Surrogate-model predictions

Fm-3m NdS(100) on Pm-3m BaNbO3(100) by estimated r2SCAN+rVV10 → work per unit area to separate the interface into two free surfaces 2.39 J/m2
brownmillerite Ba$_2$In$_2$O$_5$(100) deposited on cubic BaZrO$_3$(100) by estimated r2SCAN+rVV10 → work per unit area to separate the interface into two free surfaces 1.92 J/m2
orthorhombic Rb$_2$Se$_3$(110) deposited on cubic NaF(100) by estimated r2SCAN+rVV10 → work per unit area to separate the interface into two free surfaces 0.21 J/m2
P63/mmc Hf(10-10) on R-3m KSmS2(10-14) by estimated r2SCAN+rVV10 (remark: this method failed a lab check: work of separation) → work per unit area to separate the interface into two free surfaces 1.5 J/m2
Cd(0001)/NiSi$_2$(110) interface by estimated r2SCAN+rVV10 (remark: this method has passed no lab check, and failed one on pairs that react) → reversible work per unit area to separate the interface into two free surfaces 1.26 J/m2
hexagonal Zr$_5$Si$_3$(10-10) deposited on hexagonal Nb$_2$AlC(0001) by estimated r2SCAN+rVV10 → work per unit area to separate the interface into two free surfaces 4.65 J/m2
Cmcm Fe3Al2Si4(001) on P21/m MoTe2(001) by estimated r2SCAN+rVV10 → work per unit area to separate the interface into two free surfaces 1.34 J/m2
hexagonal Mg$_3$BN$_3$(10-10) deposited on tetragonal TeO$_2$(110) by estimated r2SCAN+rVV10 → work per unit area to separate the interface into two free surfaces 1.47 J/m2